bismuth indium tantalum oxide BiInTa2O8 (Cm, no. 8) by ML-DFT (r2SCAN) => static dielectric constant ε_0 53.3
scandium digermanate (Fd-3m, no. 227) by ML-DFT (r2SCAN) => static dielectric constant ε_0 23.3
La12Y3InO24 (I4cm) by ML-DFT (r2SCAN) => static dielectric constant ε_0 18.8
Cs6Lu8O12(O2)3 (P-1, no. 2) by ML-DFT (r2SCAN) => static dielectric constant ε_0 11.0
CdGaAlSeAs4 (C2/m, no. 12) by ML-r²SCANh => static dielectric constant ε_0 11.9
GeSiO(MoO4)2 (P4/ncc, no. 130) by ML-r²SCAN+U and HSE06 => static dielectric constant ε_0 8.3
ferrous chromate (P-1, no. 2) by ML-r²SCAN+U, with HSE06's ε∞ => static dielectric constant ε_0 12.7
strontium hafnium vanadium oxide Sr24Hf5VO36 (P-1, no. 2) by ML-DFT (r2SCAN) => static dielectric constant ε_0 17.9
KZnGaAl2P4 (P3m1, no. 156) by ML-DFT (r2SCAN) => static dielectric constant ε_0 10.8
mercury calcium selenide HgCaSe2 (Pmn2_1, no. 31) by ML-r²SCAN and r²SCAN+rVV10 => static dielectric constant ε_0 15.9
InHfPSe6 (P1) by ML-r²SCAN and r²SCAN+rVV10 => static dielectric constant ε_0 11.3
Sc2O2Se (I4/mmm, no. 139) by ML-DFT (r2SCAN) => static dielectric constant ε_0 33.7
BaSrNi2P4O14 (P4/mnc, no. 128) by ML-r²SCAN+U and HSE06 => static dielectric constant ε_0 7.7
Li2MgHfV2W3O18 (P3, no. 143) by ML-DFT (r2SCAN) => static dielectric constant ε_0 20.6
PbTe2S6 (C2/m, no. 12) by ML-r²SCAN and r²SCAN+rVV10 => static dielectric constant ε_0 68
yttrium niobium oxide YNb3O6 (P6_322, no. 182) by ML-r²SCANh => static dielectric constant ε_0 12.7
NaLaZnTe3 (Cmcm) by ML-r²SCAN and r²SCAN+rVV10 => static dielectric constant ε_0 14.1
disodium diselenide (P6_3/mmc, no. 194) by ML-r²SCAN and r²SCAN+rVV10 => static dielectric constant ε_0 7.9
KNa2InCl6 (P3) by ML-r²SCAN+rVV10 => static dielectric constant ε_0 5.60
chromium molybdenum fluoride CrMoF7 (P-1, no. 2) by ML-PBEsol+U => static dielectric constant ε_0 6.26
Ba2LaNaSb2O (Immm) by ML-r²SCAN and r²SCAN+rVV10 => static dielectric constant ε_0 23.3
(H5O2)2(SeO4) (P-42_1c, no. 114) by ML-r²SCAN and r²SCAN+rVV10 => static dielectric constant ε_0 4.89
caesium bromide (P6_3mc, no. 186) by ML-DFT (r2SCAN) => static dielectric constant ε_0 5.25
magnesium yttrium indium sulfide Mg2YIn3S8 (R-3c, no. 167) by ML-r²SCAN and HSE06 => static dielectric constant ε_0 11.9